formula, space group, system, functional, remark, result
antiperovskite Er3AlC, -, -, ML-r2SCAN meta-GGA, -, incompressibility 88 GPa
O36 S5 Sb14, C2, (100) slab, ML-r2SCAN meta-GGA, -, surface energy γ 0.32 J/m^2
amorphous La61Fe39 oxide, -, -, ML-r2SCAN+rVV10, a learned potential made the glass, formation energy -3.19 eV per atom
Au2 Rh1 Sn1, P4/mmm, (102) slab, ML-r2SCAN meta-GGA, -, electron work function 4.80 eV
ordered K0.75Na0.25GaO2, Pca21, -, ML-r2SCANh, -, static dielectric constant 8.9
B2 S3 Se2 Tc1, Pmn21, -, ML-HSE06 hybrid DFT, -, optical dielectric constant 8.7
Ba1 F1 Ga1 Hg2 O4, I4/mcm, F vacancy (V_F), ML-HSE06 hybrid DFT, further charges may be stable, (+/0) charge transition level above the VBM 2.45 eV
"junction between GaAs and In0.375Al0.25Ga0.375As0.25Sb0.75, pseudomorphic on InP(001)", -, -, ML-HSE06 + spin-orbit coupling, this method failed a lab check, valence-band edge of the first layer above that of the second layer -0.50 eV